Surrogate-model predictions for known or invented materials (not first-principles results)

We ran ML-HSE06+SOC on GaAs0.5Sb0.5/In0.8125Al0.125Ga0.0625P on GaAs0.8125P0.1875(001) (remark: this method failed a lab check) and found that its electron barrier from the first layer into the second is -0.12 eV.
When a ScAl3(100) contact on Zr3GeO8(001) is calculated with ML-r2SCAN+rVV10 with HSE06 band edges (remark: this method failed a lab check), the electron barrier is 1.18 eV.
When non-crystalline Ti0.74Sc0.14Bi0.12O1.87 is calculated with ML-r2SCAN+rVV10 (remark: a learned potential made the glass), the density is 4.71 g/cm³.
When ML SnS/Ir(110) is calculated with ML-r2SCAN+rVV10 with HSE06 band edges (remark: this method failed a lab check), the electron barrier is 0.72 eV.
When Fm-3m Pt(110) on Fm-3m CaSe(100) is calculated with ML-r2SCAN+rVV10 with HSE06 band edges (remark: this method failed a lab check), the electron barrier is 1.32 eV.
We ran an ML model of the study of a defect (r2SCAN+rVV10, against HSE06's band edges) on a B_{i} center in Ge2SbCl (space group No. 18) (remark: further charges may be stable) and found that its defect's formation energy in mid-gap, under the growth that favours it is 2.73 eV.
We ran ML-r2SCAN+rVV10 on La3AuSiS7 (space group No. 196) and found that its electron effective mass is 1.21 m_e.
We ran ML-r2SCAN on amorphous Sb65Al35 oxynitride with 33% N (remark: a learned potential made the glass) and found that its formation energy is -1.58 eV/atom.